A fitted model's guesses for possibly hypothetical materials (not calculations)

rhombohedral Ba3H3LaO6 (R3m, rhombohedral) was studied in ML-r2SCAN, where its maximum phonon frequency equals 3558 cm⁻¹. Within ML-r2SCAN, rhombohedral Li6Na4O20S5 (R3m, rhombohedral) is found to have a maximum phonon frequency of 1262 cm⁻¹. Ba2RhPd (P-6m2) was studied in ML-r2SCAN, where its maximum phonon frequency equals 164 cm⁻¹. Within ML-r2SCAN, monoclinic BiLaO4 (P2/c, monoclinic) is found to have a maximum phonon frequency of 636 cm⁻¹. rhombohedral As6MnO24Zr4 (R-3, rhombohedral) was studied in ML-r2SCAN+U, where its maximum phonon frequency equals 1011 cm⁻¹. Within ML-r2SCAN+rVV10, triclinic FeRb2Se3Te (P1, triclinic) is found to have a maximum phonon frequency of 285 cm⁻¹. Within ML-r2SCAN, trigonal MgO11Pd2Po3Y2 (P-3m1, trigonal) is found to have a maximum phonon frequency of 711 cm⁻¹. MnSiSn (F-43m) was studied in ML-r2SCAN, where its maximum phonon frequency equals 325 cm⁻¹. Within ML-r2SCAN, tetragonal BiO3Sc (P-42_1c, tetragonal) is found to have a maximum phonon frequency of 683 cm⁻¹. Within ML-r2SCAN+rVV10, monoclinic As2CrInS6 (P2/c, monoclinic) is found to have a maximum phonon frequency of 398 cm⁻¹. hexagonal B2Zr (P6/mmm, hexagonal) was studied in ML-r2SCAN, where its maximum phonon frequency equals 819 cm⁻¹. monoclinic Ni2O5W (C2, monoclinic) was studied in ML-r2SCAN, where its maximum phonon frequency equals 916 cm⁻¹.